ML estimates for materials that may not exist

When strontium hafnium sulfide in Pnma is calculated with ML-DFT (r2SCAN) (remark: without LO-TO splitting), the maximum zone-center phonon frequency (no LO-TO splitting) is 409 cm-1. When BiGaSeS2 in P2_1/m is calculated with ML-r²SCAN+rVV10 (remark: without LO-TO splitting), the maximum zone-center phonon frequency (no LO-TO splitting) is 360 cm-1. We ran ML-DFT (r2SCAN) on CoPd3Pt2 in I-4c2 (remark: without LO-TO splitting) and found that its maximum zone-center phonon frequency (no LO-TO splitting) is 219 cm-1. When Cu2FeSiS4 in I-42m is calculated with ML-DFT (r2SCAN) (remark: without LO-TO splitting), the maximum zone-center phonon frequency (no LO-TO splitting) is 488 cm-1. When Ta2FePdSn2 in I-42d is calculated with ML-DFT (r2SCAN) (remark: without LO-TO splitting), the maximum zone-center phonon frequency (no LO-TO splitting) is 283 cm-1. When LaCrTeO6 in P-31c is calculated with ML-r²SCAN+U (remark: without LO-TO splitting), the maximum zone-center phonon frequency (no LO-TO splitting) is 732 cm-1. When NaLaTb2Ag2O6 in P-3m1 is calculated with ML-DFT (r2SCAN) (remark: without LO-TO splitting), the maximum zone-center phonon frequency (no LO-TO splitting) is 625 cm-1. We ran ML-DFT (r2SCAN) on KRbBaLi2BeO4 in C2/c (remark: without LO-TO splitting) and found that its maximum zone-center phonon frequency (no LO-TO splitting) is 812 cm-1.